Values estimated by a neural network for known or invented materials (not first-principles results):

When the Cd(10-10)–1L ZrS2 interface is calculated with ML-r2SCAN+rVV10 with HSE06 band edges (remark: this method failed a lab check), the n-type barrier height is 0.29 eV.
When a (101)-oriented surface of BAlSb2 [I-42d] is calculated with ML-r2SCAN+rVV10, the γ_surf is 1.04 J m⁻².
We ran ML-r²SCAN on the (110) surface of W2Sc3B2 [Cmmm] and found that its γ_surf is 2.06 J m⁻².
When NaAl5S8 [P-42m] is calculated with ML-r²SCAN, the compression modulus is 36.8 GPa.
When ZnN2 [Pa-3] is calculated with ML-r²SCAN, the ε(0) is 14.2.
When a (001)-oriented surface of SrZnGe2 [P21/m] is calculated with ML-r2SCAN+rVV10, the work function φ is 3.65 eV.
We ran ML-r²SCAN on CdZn2O3 [Imm2] and found that its isotropic average of the lattice thermal conductivity tensor at 300 K without isotopic disorder (phonon Boltzmann equation, r2SCAN meta-GGA) is 15.7 W/mK.
We ran ML-r²SCAN on tellurium in copper at 800 K and found that its GB segregation free energy is -0.92 eV.
When Te on S's site in Gd4Si2O7S3 [I41/amd] is calculated with ML-HSE06 (remark: further charges may be stable), the (0/1+) level relative to the valence band maximum is 0.81 eV.
We ran ML-r2SCAN+rVV10 with HSE06 band edges on fcc Au(100)/rhombohedral B(10-11) (remark: this method failed a lab check) and found that its n-type barrier height is 1.75 eV.
We ran ML-HSE06 on MgHgGe4Se10 [P-1] and found that its estimated Eg is 1.96 eV.
We ran ML-r2SCAN+rVV10 on amorphous As34Sb16Te25Se25 (remark: a learned potential made the glass) and found that its Young's modulus of elasticity is 19.2 GPa.
When a (013)-oriented surface of Ca2YRhO6 [P21/c] is calculated with ML-r²SCAN, the γ_surf is 1.24 J m⁻².
We ran ML-r²SCAN on HgCd(AsO4)(OH) [Pnma] and found that its mh is 2.84 m_e.
We ran ML-r2SCAN with HSE06 band edges on an oxygen vacancy in LiAuO2 [P21/c] (remark: further charges may be stable) and found that its (1-/0) level relative to the valence band maximum is 2.40 eV.
We ran ML-r²SCAN on Ti10Ni3Pd11Au6 [P2/m] and found that its heat of formation is -0.54 eV atom⁻¹.
When a film of cubic HoTl(110) on tetragonal AlGaAs2(100) [zincblende (110)] is calculated with ML-r2SCAN+rVV10 (remark: this method failed a lab check), the W_sep is 1.63 J m⁻².
We ran ML-r²SCAN on PdHf [Cmmm] (remark: without LO-TO splitting) and found that its maximum zone-center phonon frequency (no LO-TO splitting) is 172 cm⁻¹.
We ran ML-r²SCAN on the amorphous SiO2/HfO2 interface modified by an oxide layer of 75 at.% Ga and 25 at.% Ge on a cation basis (remark: a learned potential made the glass; this method failed a lab check; the HfO2 is largely crystalline) and found that its Vt shift is 0.111 V.
We ran ML-r²SCAN on Zn4Al2O7 [P63/mmc] (remark: without LO-TO splitting) and found that its maximum zone-center phonon frequency (no LO-TO splitting) is 814 cm⁻¹.
When Gd2O2Se [P-3m1] is calculated with ML-HSE06, the ε_inf is 5.10.
We ran ML-r²SCAN on Mo4VW3 [Pmmn] and found that its heat of formation is -0.05 eV atom⁻¹.
When LuThSc8Sn2Te10 [C2/m] is calculated with ML-r²SCAN, the compression modulus is 58 GPa.
When F-43m ZnSe(110) on I4/mmm K2HgO2(001) is calculated with ML-r2SCAN+rVV10 with HSE06 band edges, the valence-band offset (film minus the substrate) is -1.73 eV.
We ran an ML model of a learned potential on non-crystalline As34Te66 and found that its density (d) is 5.52 g cm⁻³.
We ran ML-r2SCAN and r2SCAN+rVV10 on Bi4MgS7 [P-3m1] and found that its ε(0) is 48.3.
When F-43m CdTe(111)A on Aea2 Si2CN4(100) is calculated with ML-r2SCAN+rVV10 with HSE06 band edges, the valence-band offset (film minus the substrate) is 1.59 eV.
We ran ML-r²SCAN on Na3AgSn2O6 [P21] and found that its compression modulus is 96 GPa.
When lutetium replacing calcium in CaAl2Si2O8 [P-1] is calculated with ML-HSE06 (remark: further charges may be stable), the (1-/0) level relative to the valence band maximum is 6.47 eV.
We ran ML-r²SCAN on the amorphous SiO2/HfO2 interface modified by an oxide layer of 50 at.% Ca and 50 at.% Ho on a cation basis (remark: a learned potential made the glass; this method failed a lab check; the HfO2 is largely crystalline) and found that its Vt shift is -0.639 V.
We ran ML-HSE06 on a learned potential's paths on diffusion of interstitial aluminum in AlRuO4 [C2/m] (ion charge: 3, path: the easiest) and found that its diffusion energy barrier is 0.84 eV.
We ran ML-r2SCAN+rVV10 on one cesium and one tin atom with their lattice sites swapped in Cs4Sn2Ge2S7O [Cmc21] (charge: 0) and found that its energy required to interchange two atoms on nearby lattice sites is 1.09 eV.